Machine-learning estimates, not calculations

* 2H-molybdenum(IV) sulfide in P6_3/mmc, Fe-Zr pair (Fe_Mo–Zr_Mo): surrogate HSE06 (remark: shallow levels aren't counted) (-/2-) defect level above the top of the valence band 0.27 eV
* 4H-carborundum in P6_3mc, Se-vacancy pair (Se_Si–V_C): ML-predicted HSE06 (remark: shallow levels aren't counted) (3+/2+) defect level above the top of the valence band 0.1 eV
* Si2N2O in Cmc21, P on Si's site next to interstitial Cr: estimated HSE06 (remark: shallow levels aren't counted) (3+/2+) defect level above the top of the valence band 0.25 eV
* monoclinic hafnium dioxide, Lu-Mg pair (Lu_Hf–Mg_Hf): ML-HSE06 (remark: shallow levels aren't counted) (2+/+) defect level above the top of the valence band 0.17 eV
* beta-gallia in C2/m, La-vacancy pair (La_Ga–V_Ga): ML-estimated HSE06 (remark: shallow levels aren't counted) (-/2-) defect level above the top of the valence band 2.25 eV
* CaF2 in Fm-3m, As on Ca's site next to Na on Ca's site: ML-HSE06 (remark: shallow levels aren't counted) (+/0) defect level above the top of the valence band 2.73 eV
* monoclinic ZrO2 in P21/c, Si on O's site next to interstitial H: surrogate HSE06 (remark: shallow levels aren't counted) (5+/3+) defect level above the top of the valence band 2.44 eV
* sapphire (aluminium oxide), Cl-C pair (Cl_O–C_i): surrogate HSE06 (remark: shallow levels aren't counted) (0/-) defect level above the top of the valence band 4.9 eV
* B4 zinc(II) oxide, Na-Te pair (Na_Zn–Te_O): estimated HSE06 (remark: shallow levels aren't counted) (4+/3+) defect level above the top of the valence band 0.43 eV
* zinc-blende ZnTe, C-Li pair (C_Te–Li_i): ML-predicted HSE06 (remark: shallow levels aren't counted) (+/-) defect level above the top of the valence band 0.03 eV
* zinc-blende Si0.5Ge0.5, Au-C pair (Au_Si–C_Si), ordered alloy: estimated HSE06 (remark: shallow levels aren't counted) (-/2-) defect level above the top of the valence band 0.9 eV
* h-BN in P63/mmc, Al on B's site next to As on N's site: ML-HSE06 (remark: shallow levels aren't counted) (0/-) defect level above the top of the valence band 4.62 eV
* rutile germanium oxide in P4_2/mnm, Mg-S pair (Mg_Ge–S_O): estimated HSE06 (remark: shallow levels aren't counted) (5+/4+) defect level above the top of the valence band 0.05 eV
* zinc-blende indium(III) phosphide, Cl-vacancy pair (Cl_P–V_P): ML-estimated HSE06 (remark: shallow levels aren't counted) (+/0) defect level above the top of the valence band 1.28 eV
* Cu2O in Pn-3m, Te on O's site next to a vacancy of O: surrogate HSE06 (remark: shallow levels aren't counted) (2+/+) defect level above the top of the valence band 0.29 eV
* HfSiO4 in I41/amd, Sb on Hf's site next to Si on Hf's site: estimated HSE06 (remark: shallow levels aren't counted) (3-/4-) defect level above the top of the valence band 7.14 eV
* elemental silicon-I, Ag-Sb pair (Ag_Si–Sb_Si): estimated HSE06 (remark: shallow levels aren't counted) (0/-) defect level above the top of the valence band 0.79 eV
* β-Si3N4 in P63/m, Be on Si's site next to O on N's site: surrogate HSE06 (remark: shallow levels aren't counted) (-/3-) defect level above the top of the valence band 5.64 eV
* 2H-aluminium nitride, C-N pair (C_N–N_i): ML-predicted HSE06 (remark: shallow levels aren't counted) (0/-) defect level above the top of the valence band 3.58 eV
* cubic diamond (carbon), Al-N pair (Al_C–N_i): estimated HSE06 (remark: shallow levels aren't counted) (2+/+) defect level above the top of the valence band 0.08 eV
* bixbyite In2O3 in Ia-3, Mo on In's site next to Sb on In's site: ML-predicted HSE06 (remark: shallow levels aren't counted) (5+/4+) defect level above the top of the valence band 0.99 eV
* ceria (cerium(IV) oxide) in Fm-3m, Zr-vacancy pair (Zr_Ce–V_O): estimated HSE06 (remark: shallow levels aren't counted) (2+/+) defect level above the top of the valence band 2.9 eV
* wurtzite GaN in P63mc, Hf on Ga's site next to Hf on Ga's site: surrogate HSE06 (remark: shallow levels aren't counted) (2+/+) defect level above the top of the valence band 2.99 eV
* ordered Hf0.5Zr0.5O2 in Pc, Be-Mg pair (Be_Hf–Mg_Hf), ordered alloy: estimated HSE06 (remark: shallow levels aren't counted) (0/-) defect level above the top of the valence band 1.44 eV